CaGeO5Zr (P-1), point defect Al_Ge / ML-DFT-HSE06 (remark: further charges may be stable) / transition level above valence band (0/-1): 1.08 eV